ML estimates for possibly hypothetical materials (not first-principles results)

Within ML-r2SCAN, a (001) slab of Ge<sub>2</sub>O<sub>7</sub>Sr<sub>3</sub> (space group P2<sub>1</sub>, no. 4) is found to have an ionization energy of 4.74 eV. Within ML-r2SCAN, the (010) surface of Na3LuP2 (space group Ibam) is found to have an ionization energy of 2.86 eV. A (010) slab of O<sub>4</sub>ScTa (space group Cmcm, no. 63) was studied in ML-r2SCAN, where its ionization energy equals 7.96 eV. A (100) slab of AsK<sub>3</sub>O<sub>3</sub>Te (space group Pnma, no. 62) was studied in ML-r2SCAN, where its ionization energy equals 4.39 eV. A (110) slab of O<sub>6</sub>PSc (space group P2<sub>1</sub>/c, no. 14) was studied in ML-r2SCAN+U+rVV10, where its ionization energy equals 7.95 eV. A (100) slab of Cs<sub>3</sub>N<sub>5</sub>W<sub>2</sub> (space group I4<sub>1</sub>, no. 80) was studied in ML-r2SCAN, where its ionization energy equals 2.95 eV. Within ML-r2SCAN, a (010) slab of H<sub>4</sub>PtSr (space group P2<sub>1</sub>/c, no. 14) is found to have an ionization energy of 5.08 eV. A (131) slab of CsI<sub>4</sub>KNa<sub>2</sub> (space group P2/m, no. 10) was studied in ML-r2SCAN+rVV10, where its ionization energy equals 5.77 eV. Within ML-r2SCAN, a (0001) slab of Ba<sub>8</sub>O<sub>22</sub>V<sub>7</sub> (space group R-3m, no. 166) is found to have an ionization energy of 1.86 eV. A (10-1) slab of BCoInSe<sub>4</sub> (space group P2/m, no. 10) was studied in ML-r2SCAN, where its ionization energy equals 5.25 eV. A (111) slab of Hf<sub>3</sub>O<sub>12</sub>Sc<sub>4</sub> (space group P-1, no. 2) was studied in ML-r2SCAN, where its ionization energy equals 6.78 eV. A (110) slab of Cr<sub>4</sub>InNaS<sub>8</sub> (space group F-43m, no. 216) was studied in ML-r2SCAN, where its ionization energy equals 5.18 eV. Within ML-r2SCAN+rVV10, a (210) slab of HgSrTe<sub>2</sub> (space group Pnma, no. 62) is found to have an ionization energy of 5.10 eV. the AlSiNSeF2(011) surface (space group P2_1/c, no. 14) was studied in ML-r2SCAN, where its ionization energy equals 6.62 eV. The (101) surface of YBi3S6 (space group P21/m) was studied in ML-r2SCAN+rVV10, where its ionization energy equals 5.59 eV. Within ML-r2SCAN, a (10-12) slab of LaLu<sub>2</sub>N<sub>3</sub> (space group P-3m1, no. 164) is found to have an ionization energy of 3.01 eV. Within ML-r2SCAN, the (001) surface of CaZrO3 (space group Pbam) is found to have an ionization energy of 5.98 eV. Within ML-r2SCAN, a (11-20) slab of Be<sub>3</sub>Cl<sub>13</sub>Li<sub>7</sub> (space group P3m1, no. 156) is found to have an ionization energy of 7.56 eV. A (100) slab of Nb<sub>2</sub>S<sub>7</sub>Sr<sub>2</sub> (space group P-1, no. 2) was studied in ML-r2SCAN, where its ionization energy equals 6.01 eV. The (11-1) surface of LiW2O4Br5 (space group P-1) was studied in ML-r2SCAN+U, where its ionization energy equals 7.15 eV. A (211) slab of CdO<sub>4</sub>Y<sub>2</sub> (space group Fd-3m, no. 227) was studied in ML-r2SCAN+rVV10, where its ionization energy equals 4.50 eV. Within ML-r2SCAN, a (010) slab of AgInSe<sub>3</sub>Zn (space group Cm, no. 8) is found to have an ionization energy of 5.75 eV. Within ML-r2SCAN, a (100) slab of Cs<sub>2</sub>InLiO<sub>3</sub> (space group P2<sub>1</sub>/m, no. 11) is found to have an ionization energy of 2.96 eV. Within ML-r2SCAN+rVV10, a (10-14) slab of As<sub>3</sub>CaCu<sub>4</sub>K<sub>3</sub> (space group R-3m, no. 166) is found to have an ionization energy of 2.86 eV.